{"compound": "Te₃H₄SeO₄", "space_group": "P2₁/c", "method": "ML-r2SCAN+rVV10 shifted to the HSE06 gap", "direct optical absorption onset E_onset at 1 μm⁻¹ [eV]": 3.34}